Estimates for ideal, clean interfaces

ML-estimated r²SCAN+rVV10 run on pyrite-type PdSb2(110)/tetragonal PdS(101) interface (remark: this method failed a lab check: work of separation) finished: work of separation = 1.84 J/m²
ML-estimated r²SCAN+rVV10 run on I41/a SrZnF4(112) on P4/mmm K2PdCl4(100) finished: work of separation = 0.35 J/m²
ML-estimated r²SCAN+rVV10 run on anti-ThCr2Si2-type Gd2BiO2(001)/chalcopyrite CuAlTe2(001) interface (remark: this method failed a lab check: work of separation) finished: work of separation = 1.76 J/m²
ML-estimated r²SCAN+rVV10 run on cubic ScAl3(100)/rhombohedral CaCN2(01-12) interface (remark: this method failed a lab check: work of separation) finished: work of separation = 0.6 J/m²
ML-estimated r²SCAN+rVV10 run on fcc Cu(100)/tetragonal CaMoO4(101) interface (remark: this method failed a lab check: work of separation) finished: work of separation = 0.81 J/m²
ML-estimated r²SCAN+rVV10 run on cubic Fe(110)/hexagonal NbSi2(0001) interface finished: work of separation = 4.94 J/m²
ML-estimated r²SCAN+rVV10 run on cubic Nb3Pt(110)/tetragonal MgF2(100) interface (remark: this method failed a lab check: work of separation) finished: work of separation = 0.73 J/m²
ML-estimated r²SCAN+rVV10 run on cubic Fe4N(111)/hexagonal Cd(0001) interface finished: work of separation = 2.37 J/m²
ML-estimated r²SCAN+rVV10 run on F-43m BeTe(100) on C2/m Al2O3(100) finished: work of separation = 0.91 J/m²
ML-estimated r²SCAN+rVV10 run on orthorhombic Pd3S(110)/cubic LaSb(100) interface finished: work of separation = 2.09 J/m²
ML-estimated r²SCAN+rVV10 run on hexagonal ZrB2(10-11)/monoclinic Ir4Si5(001) interface finished: work of separation = 3.43 J/m²
ML-estimated r²SCAN+rVV10 run on hexagonal TaB2(10-12)/tetragonal HfSiS(001) interface finished: work of separation = 1.41 J/m²